Estimates from a network trained on simulations for known or invented materials

formula, symmetry, system, theory, change in total supercell magnetisation on introducing a vacancy [μ_B]
gallium scandium oxide (GaSc3O6), No. 148, neutral missing O atom, ML-r²SCAN, 0.000
MgNi6Si4, R-3m, neutral Ni vacancy, ML-r²SCAN, 0.001
magnesium nickel vanadium oxide (Mg7Ni5V6O24), No. 2, neutral missing vanadium atom, ML-r2SCAN+U, -2.857
CaTi2 intermetallic, No. 194, neutral missing Ca atom, ML-r²SCAN, 0.016
lithium yttrium nitride (Li5Y7N12), No. 36, neutral missing N atom, ML-r²SCAN, 0.442
barium aluminum germanide (Ba3Al2Ge6), No. 139, neutral missing Ge atom, ML-r²SCAN, -0.002
K24Te8O33, No. 38, neutral missing O atom, ML-r²SCAN, 0.002
CaBiO5P, No. 2, neutral missing O atom, ML-r²SCAN, -0.001
WVTiBi5O15, No. 5, neutral missing O atom, ML-r²SCAN, 0.195
Bi2TeSe2, No. 166, neutral missing Te atom, ML-r2SCAN+D4, 0.002
Cu8SiAs2Te3, No. 5, neutral missing Te atom, ML-r2SCAN+rVV10, 0.002
Sc2GeS4, No. 12, neutral missing S atom, ML-r²SCAN, 0.002
Ca2PtGa3, Pc, neutral Ca vacancy, ML-r²SCAN, 0.000
Sc3HfCu2 intermetallic, No. 99, neutral missing Hf atom, ML-r²SCAN, 0.017
CuLa3GeSe7, No. 173, neutral missing Se atom, ML-r2SCAN+rVV10, 0.001
Ga2Rb2Se3S, No. 5, neutral missing S atom, ML-HSE06+D3, 0.000
LiSiRhSe4, No. 82, neutral missing Li atom, ML-r²SCAN, 0.551
aluminum scandium nitride (Al2Sc5N3), No. 166, neutral missing Al atom, ML-r²SCAN, 0.003
V5MnRu2 intermetallic, No. 139, neutral missing vanadium atom, ML-PBEsol, 0.014
Hf12InCu3B3C, P4/nmm, neutral C vacancy, ML-r2SCAN+rVV10, -0.001
SnAs2O4, P-421m, neutral O vacancy, ML-r2SCAN+U, 0.000
Y6Ge5Te, Cmcm, neutral Y vacancy, ML-r2SCAN+rVV10, 0.000
C10H11NO2, No. 4, neutral missing O atom, ML-HSE06, 0.007
V3Sr3Li4O12Cl, No. 218, neutral missing O atom, ML-r2SCAN+U, -0.003
CoRuO4, Cmmm, neutral O vacancy, ML-r²SCAN, 0.041
scandium niobium nitride (ScNbN2), No. 194, neutral missing N atom, ML-r²SCAN, 0.423
Cu21Tl3La8Se3S21, No. 148, neutral missing La atom, ML-r2SCAN+rVV10, 0.163
Fe3Ga, Pm-3m, neutral Fe vacancy, ML-r²SCAN, -2.017
CaPd2Au intermetallic, No. 63, neutral missing Pd atom, ML-r²SCAN, 0.001
SrWO2N, P1, neutral W vacancy, ML-r²SCAN, -0.002
C16H17NO4SZn, No. 4, neutral missing O atom, ML-HSE06, 0.000
Hf5In2 intermetallic, No. 12, neutral missing Hf atom, ML-r²SCAN, 0.002